Estimates only: a machine-learned model predicted what each named method would give, and no value below is a calculation or measurement. Some random noise has been added.

For a monovacancy with one Se and one Zn substituted in its first shell in diamond-cubic Ge (Fd-3m), surrogate HSE gives the total binding energy (neutral cluster relative to all its separate neutral parts, positive if bound) as about 3.18 eV.
Based on surrogate r²SCAN, the segregation energy (negative when the best interface site is more stable than a site inside the semiconductor) for an interstitial Al atom placed at the Pb-on-Si(110) interface (remark: an idealized interface) is estimated at -2.4 eV.
For a system consisting of an interstitial Co atom at the plane of contact between CoSi (FeSi type) and Si(111) (remark: an idealized interface), the surrogate r²SCAN segregation energy (minimum dopant energy over interface sites minus its energy within the semiconductor) is -2.65 eV.
Q: What is the surrogate HSE total binding energy (fully separated minus clustered, neutral charge states throughout) for the vacancy-centred SiBe2V cluster in diamond-cubic Ge? A: about 1.3 eV.
The surrogate r2SCAN+rVV10 data give the relaxed separation work (lower of the values for leaving the impurity on the film or on the substrate) for Ru(0001) on Sr-ended SrSnO$_{3}$(010) with Mg at an areal density of 3.1 nm^-2 trapped beneath the film (remark: this method failed a lab check: a work of adhesion's change between two substrates) as about 1.5 J m-2.
Note on a dopant-vacancy complex of composition As2S2V in diamond cubic Si (Fd-3m) (remark: all defects neutral): overall binding energy with surrogate HSE is 9.2 eV.
The surrogate HSE value of the binding energy of the complex for neutral defects (energy released on pairing) for a S–Hf defect pair (S_i–Hf_i) in diamond-cubic germanium (Fd-3m, No. 227) is 1.19 eV.
In the surrogate HSE description of the Hfᵢ-Feᵢ associate in diamond cubic elemental silicon (No. 227), the E_bind (positive = bound) for neutral pair from neutral constituents is 1.54 eV.
Modelling a Na–Li defect pair (NaAl–LiAl) in rhombohedral perovskite AlLaO<sub>3</sub> with surrogate HSE, one finds that the binding energy for neutral defects (positive means attraction) is -0.9 eV.
Surrogate HSE | the Be_{Ti}–C_{O} pair in rutile titanium dioxide | binding energy Eb (energy released on pairing) for neutral pair from neutral constituents | 3.8 eV
For a layer of Y(0001) on a substrate of HfC(001) with C at 9.3 atoms per nm² sandwiched between them (remark: this method has passed no lab check, and failed one on pairs that react), surrogate r2SCAN+rVV10 gives the work of separation (relaxed separated slabs minus the joined interface, per unit area, with the impurity on its preferred side) as about 2.0 J m-2.
Q: What is the surrogate r²SCAN solute segregation energy (energy with the dopant at its preferred interface site less that with it in the semiconductor) for an interstitial Fe atom sitting between the NbH$_{2}$ film and the Si(110) surface (remark: an idealized interface)? A: -2.6 eV.
